Machine-learning estimates, not calculations

compound  space group  case  functional  result
monoclinic HfO2  -  N replacing an O atom next to substitutional P on the O sublattice  surrogate HSE06  association energy for N_O(-1) + P_O(+3) → N_O–P_O(+2) 2.59 eV
Al2O3  C2/m  interstitial Zr in the 0 charge state, θ-phase  estimated HSE06  migration barrier 1.03 eV